Estimates for ideal, clean interfaces

[ML-predicted r²SCAN+rVV10] film of CuSe2(010) on InGaO3(0001) (remark: this method failed a lab check: work of separation): work of separation = 0.32 J/m²
[ML-predicted r²SCAN+rVV10] P6/mmm YGa2(0001) on Im-3m Li(100): work of separation = 2.17 J/m²